- Cs2AgVS4 [Fddd]: ML-HSE06 hybrid DFT ε∞ 3.9
- Mg3RhO6 [Pnnm]: ML-r²SCAN and r²SCAN+rVV10 ε∞ 8
- PbRb2O3 [No. 36]: ML-r²SCANh ε∞ 3.3
- Pb6In4Ca9Sr5O32 [No. 164]: ML-r2SCAN meta-GGA clamped-ion permittivity ε∞ computed with the r2SCAN functional 4.3
- CdMg2TeS2 [No. 36]: ML-r²SCAN and r²SCAN+rVV10 ε∞ 4.8
- SnNi3Ba5H6O15 [No. 14]: ML-HSE06, on the structure from r²SCAN+U ε∞ 3.6
- Sr(SCBr)2·2H2O [No. 62]: ML-HSE06 hybrid DFT ε∞ 3.0
- TiFeLi2O4 [No. 5]: ML-HSE06 hybrid DFT ε∞ 4.6
- ScAgGeO4 [No. 62]: ML-HSE06 hybrid DFT ε∞ 3.7
- TcMoLaSrO6 [No. 7]: ML-HSE06 hybrid DFT ε∞ 6.1
- Cu2Y2O2TeS [No. 15]: ML-r2SCAN meta-GGA ε∞ 7.4
- HoBO3 [No. 2]: ML-r2SCAN meta-GGA ε∞ 3.4